| Formula | Method | Interfacial energy per unit area (γ$_{int}$) [J/m2] |
|---|---|---|
| ScNi2Ga on GaN(10-10) | ML-r²SCAN | 0.3 |
| ErSi/InAlAs$_2$(001) contact | ML-r²SCAN | -0.2 |
| Er$_3$Si$_5$/BP(001) contact | ML-r²SCAN | 0.6 |
| Sn4As3 on GaSb(001) | ML-r²SCAN | 0.4 |
| K/AlGaSb$_2$(110) contact | ML-r²SCAN | -0.6 |
| ScNi$_2$Ga/3C-SiC(100) contact | ML-r²SCAN | 1.3 |
| Ta$_3$B$_4$/ZnO(000$\bar{1}$) contact | ML-r²SCAN | -0.5 |
| V$_2$C/AlN(0001) contact | ML-r²SCAN | 2.9 |
| PdGa on BeTe(001) | ML-r²SCAN | 1.0 |
| CaAl$_2$/AlP(001) contact | ML-r²SCAN | 0.4 |
| TiP/Si(100) contact | ML-r²SCAN | 1.6 |
| NiZn/AlGaN$_2$(0001) contact | ML-r²SCAN | 1.5 |
| Pd$_3$Pb/InGaAs$_2$(001) contact | ML-r²SCAN | 0.3 |
| Ti$_2$AlC/AlGaN$_2$(0001) contact | ML-r²SCAN | -1.9 |
| Hf$_3$Rh$_5$/AlGaN$_2$(0001) contact | ML-r²SCAN | 1.7 |
| W$_5$Si$_3$/ZnO(10$\bar{1}$0) contact | ML-r²SCAN | 1.4 |